Surrogate-model predictions

Q: What does surrogate r2SCAN+rVV10 give for I4/mmm TiH2(101) on Pm-3m YbIn(111)?
A: The work of separation is 1.73 J/m².

Q: What does surrogate r2SCAN+rVV10 give for TiC(110) covered by Ca(111) (remark: this method has passed no lab check, and failed one on pairs that react)?
A: The work of separation is 2.96 J/m².

Q: What does surrogate r2SCAN+rVV10 give for monoclinic NbTe₂(20-1) on a C15 LuIr₂(100) substrate?
A: The work of separation is 1.69 J/m².

Task: estimate the surrogate r2SCAN+rVV10 result for hexagonal Mo₂GaC(10-12) on a hexagonal TaS₂(0001) substrate.
Answer: work of separation 1.67 J/m²

Q: What does surrogate r2SCAN+rVV10 give for cubic LaSn₃(110) on a cubic ZnSe(110) substrate (remark: this method failed a lab check: work of separation)?
A: The work of separation is 0.77 J/m².

Task: estimate the surrogate r2SCAN+rVV10 result for Pm-3m ZrRu(111) on P63/mmc Mg(0001).
Answer: work of separation 3.07 J/m²

Q: What does surrogate r2SCAN+rVV10 give for cubic Ca(110) on a rhombohedral LaAlO₃(10-14) substrate (remark: this method failed a lab check: work of separation)?
A: The work of separation is 1.41 J/m².

Task: estimate the surrogate r2SCAN+rVV10 result for hexagonal LiPd(10-10) on a hexagonal SrAs(10-10) substrate (remark: this method failed a lab check: work of separation).
Answer: work of separation 1.97 J/m²

Task: estimate the surrogate r2SCAN+rVV10 result for cubic PdCu₃(110) on a tetragonal CuAu(110) substrate.
Answer: work of separation 3.06 J/m²

Task: estimate the surrogate r2SCAN+rVV10 result for tetragonal CoSn₂(110) on an orthorhombic ScGe(001) substrate.
Answer: work of separation 1.89 J/m²

Task: estimate the surrogate r2SCAN+rVV10 result for tetragonal GeO₂(100) on a trigonal BaMg₂P₂(10-11) substrate.
Answer: work of separation 0.77 J/m²

Task: estimate the surrogate r2SCAN+rVV10 result for P-3m1 Ni2In3(0001) on Pm-3n Nb3Au(111).
Answer: work of separation 3.37 J/m²

Q: What does surrogate r2SCAN+rVV10 give for Fm-3m Rh(111) on Pm-3m Ca3BiN(110) (remark: this method failed a lab check: work of separation)?
A: The work of separation is 1.54 J/m².

Task: estimate the surrogate r2SCAN+rVV10 result for marcasite-type CuSe₂(010) on a monoclinic Ta₂O₅(100) substrate (remark: this method failed a lab check: work of separation).
Answer: work of separation 0.46 J/m²

Task: estimate the surrogate r2SCAN+rVV10 result for Pnma NiGe(001) on P63/mmc Hf(10-10).
Answer: work of separation 3.77 J/m²

Q: What does surrogate r2SCAN+rVV10 give for P-6m2 WC(10-10) on Pnma MoGe2(001)?
A: The work of separation is 3.8 J/m².